Formula, Space group, System, Functional, Remark, Result
amorphous Ga17.3Nb10.1Al8.6O64, -, -, ML-DFT (r2SCAN), a learned potential made the glass, static dielectric constant 12.8
"junction between SiGe (71.875% Ge) and SiGe (25% Ge), (110) orientation, at the in-plane lattice constant of Ge", -, -, ML-HSE06 + SOC, this method failed a lab check, band offset CBM(second layer) − CBM(first layer) -0.28 eV
(11-20)-oriented Ca4FeO6 surface, "R-3c, no. 167", -, ML-DFT (r2SCAN), -, surface energy 0.93 J m⁻²
"junction between β-(Al0.75Ga0.25)2O3 and β-Al0.75In0.5Ga0.75O3, (−201) orientation, at the in-plane lattice constant of β-Al0.5In0.25Ga1.25O3", -, -, an ML model of a dielectric-dependent hybrid + SOC, this method failed a lab check, band offset CBM(second layer) − CBM(first layer) -0.95 eV
YCuIn4S8, "R3m, no. 160", -, ML-DFT (r2SCAN), -, electron band mass 0.154 m0
Zn2InCuSe4S3, "P21/c, no. 14", -, ML-r²SCAN+rVV10, -, "isotropic average of the lattice thermal conductivity tensor at 300 K without isotopic disorder (phonon Boltzmann equation, r2SCAN meta-GGA) 1.90 W m-1 K-1"
SrYCuS3, "Pnma, no. 62", -, ML-r²SCAN+rVV10, -, "isotropic average of the lattice thermal conductivity tensor at 300 K without isotopic disorder (phonon Boltzmann equation, r2SCAN meta-GGA) 2.54 W m-1 K-1"
Re4Co3Au, P-6m2, -, ML-DFT (r2SCAN), -, bulk modulus K 284 GPa
La2CuSe4, P21/m, (20-1) surface, ML-r²SCAN+rVV10, -, WF 4.63 eV
TiAl3(112)/CsH(110), -, -, ML-r²SCAN+rVV10, this method failed a lab check, work of separation (WoS) 0.81 J m⁻²
TmSiO3Cl, "C2/m, no. 12", -, ML-hybrid DFT (HSE06), 4f levels left out, predicted VBM–CBM gap 6.80 eV
amorphous Ta13.2Ti9.7Bi7.1Hf2.3O67.7, -, -, ML-r²SCAN+rVV10, a learned potential made the glass, formation energy -2.87 eV/atom
"a-Al2O3 with a crystalline HfW overlayer, with 4.5 O/nm² at the interface", -, -, ML-DFT (r2SCAN), a learned potential made the glass, ideal work of separation with unrelaxed surfaces 2.90 J m⁻²
Ti5MoBi2, "I4/mmm, no. 139", -, ML-DFT-PBEsol, -, modulus of rigidity 52 GPa
(20-1)-oriented Nb3WMo surface, "C2/m, no. 12", -, ML-DFT-PBEsol, -, WF 3.90 eV
two-layer TiTaS4, -, -, ML-r²SCAN+rVV10, this method failed a lab check, reversible work of separation per unit interface area 0.339 J m⁻²
CaMg5As4, "P-3m1, no. 164", -, ML-DFT (r2SCAN), -, modulus of rigidity 31.2 GPa
"amorphous La–O–N (44.9 at.% La, 30.9 at.% O and 24.3 at.% N)", -, -, ML-r²SCAN+rVV10, a learned potential made the glass, Young's modulus of elasticity 64 GPa
amorphous Ta24.26Bi3.55W1.18Al0.59O70.41, -, -, ML-r²SCAN with HSE06's shift, a learned potential made the glass; this method failed a lab check, predicted Tauc optical gap 4.41 eV
Ni2AlGe3, "P-4m2, no. 115", -, ML-DFT (r2SCAN), -, bulk modulus K 129 GPa
C9H11NO6S, "P-1, no. 2", -, ML-DFT (r2SCAN), -, static εr 4.22
Cu(001)/rutile-structured SiO2(100) interface, -, -, ML-r²SCAN+rVV10 with HSE06 band edges, -, n-type SBH 2.26 eV
GaN–a-Zr0.8B0.2O1.38N0.35 interface, -, -, ML-r²SCAN with hybrid band edges, a learned potential made the glass; this method failed a lab check, conduction band discontinuity (insulator minus the semiconductor) 1.12 eV
amorphous Al14.8B12.4La12.8O60, -, -, ML-r²SCAN with HSE06's shift, a learned potential made the glass; this method failed a lab check, predicted Tauc optical gap 6.24 eV